Estimated by a model fitted to DFT

| Crystal | Functional | Remark | Work of separation [J m-2] |
|---|---|---|---|
| Pm-3m Pd3Sn(110) on Pm-3m NbIr3(100) | surrogate r²SCAN+rVV10 | - | 4.43 |
| RuO2(110)/TiAl(110) stack | surrogate r²SCAN+rVV10 | - | 4.97 |
| Mg(10-10)/CuNbO3(021) stack | surrogate r²SCAN+rVV10 | this method failed a lab check: work of separation | 1.74 |
| Ti2AlN(0001)/MnPS3(001) stack | surrogate r²SCAN+rVV10 | this method failed a lab check: work of separation | 3.4 |
| Fm-3m NiSi2(111) on Fd-3m Bi2Ir2O7(111) | surrogate r²SCAN+rVV10 | - | 3.48 |
| Nb4AlC3(0001)/hexagonal GaN(0001)B stack | surrogate r²SCAN+rVV10 | this method failed a lab check: work of separation | 3.82 |
| RuP2(010)/Ba2MgWO6(111) stack | surrogate r²SCAN+rVV10 | - | 0.66 |
| Nb-terminated Nb2AlC(0001) (211 MAX type) with a Re(0001) overlayer | surrogate r²SCAN+rVV10 | this method has passed no lab check, and failed one on pairs that react | 5.5 |
| NbP(101)/Pt2Si3(0001) stack | surrogate r²SCAN+rVV10 | - | 2.6 |
| Al(111)/K3Sb(10-10) stack | surrogate r²SCAN+rVV10 | this method failed a lab check: work of separation | 0.54 |
| ZnFe2O4(100)/ZnTe(100) stack | surrogate r²SCAN+rVV10 | - | 1.66 |
| F-43m ZnSe(110) on Fm-3m SrS(100) | surrogate r²SCAN+rVV10 | - | 0.34 |
| ScPt3(111)/SrPd2(111) stack | surrogate r²SCAN+rVV10 | - | 2.89 |
| Fm-3m Co2MnAl(111) on P-3m1 CaZn2As2(0001) | surrogate r²SCAN+rVV10 | this method failed a lab check: work of separation | 2.82 |
| I41/a SrMoO4(001) on P-42m AgIn5Se8(001) | surrogate r²SCAN+rVV10 | - | 0.26 |
| SiSe2(100)/BaSb2O6(11-20) stack | surrogate r²SCAN+rVV10 | - | 0.22 |
| CsS(010)/Na2S(111) stack | surrogate r²SCAN+rVV10 | - | 0.2 |
| CaMg2Sb2(10-11)/BeO2H2(011) stack | surrogate r²SCAN+rVV10 | - | 0.65 |
| ZrSi2(021)/TmTl(110) stack | surrogate r²SCAN+rVV10 | - | 2.29 |
| HfSi(001)/NiGe(101) stack | surrogate r²SCAN+rVV10 | - | 3.15 |
| LaYO3(100)/RhF3(10-14) stack | surrogate r²SCAN+rVV10 | - | 2.81 |
| TiAl(001)/CdTe(100) stack | surrogate r²SCAN+rVV10 | this method failed a lab check: work of separation | 2.63 |
| Nb3Se4(10-10)/hexagonal Co(10-10) stack | surrogate r²SCAN+rVV10 | - | 1.71 |
| Zr3Al3C5(0001)/Nb3Se4(11-20) stack | surrogate r²SCAN+rVV10 | - | 1.26 |